Rough figures, taken from calculations and perturbed at random

formula & space group & system & theory & remark & result \\
\hline
α-quartz SiO2 & - & F in place of one O atom next to S substituting for O & approximate HSE06 & the host may rearrange around F_O–S_O(+2) & pair binding energy at total charge +2 -0.91 eV \\
polar orthorhombic HfO2 & - & O vacancy beside Sr in place of one Hf atom & approximate HSE06 & the host may rearrange around Sr_Hf–v_O(+2) & location of ε(+2/0) above the valence band edge 0.93 eV \\
4H-SiC & - & nearest-neighbour configuration of B occupying one C site and the C interstitial & approximate HSE06 & - & binding energy (positive if they attract) (between neutral defects) 2.73 eV \\
alpha-Al2O3 & R-3c & nearest-neighbour configuration of Cl on the O sublattice and C occupying one O site & approximate HSE06 & C_O–Cl_O(-1) has rearranged away from the named sites & energy gain upon C_O(-2) + Cl_O(+1) → C_O–Cl_O(-1) 2.19 eV \\
ZnSe & F-43m & H(i) [+1], zinc-blende & approximate r2SCAN & - & activation energy for migration (in all three dimensions) 1 eV \\
wurtzite GaN & - & extra, interstitial Be atom beside Zn on the Ga site & approximate HSE06 & - & binding energy of the pair in charge state +1 1.43 eV \\
monoclinic ZrO2 & - & La-on-Zr substitution directly beside La at a site normally held by Zr & approximate HSE06 & the host may rearrange around La_Zr–La_Zr(+2); the host may rearrange around La_Zr–La_Zr(0) & +2/0 charge-state transition energy above the VBM 0.51 eV \\
β-Ga2O3 & - & Ca_Ga-Li_i complex & approximate HSE06 & - & complex binding energy with E_F at mid-gap 0.33 eV \\
HfZrO4 & Pc & Ga atom occupying a Hf site next to W at a Hf site, an ordered alloy & approximate HSE06 & a level of Ga_Hf–W_Hf may be missing & 0/-1 level relative to the VBM 3.88 eV \\
β-Si3N4 & - & Hf_Si-O_i pair & approximate HSE06 & - & neutral binding energy 0.89 eV \\